Surrogate-model predictions

Compound; Symmetry; Case; Method; Binding energy with the Fermi level at the conduction band's bottom [eV]
tetragonal SrTiO3; I4/mcm; vacancy of O next to interstitial C; surrogate HSE06; 1.18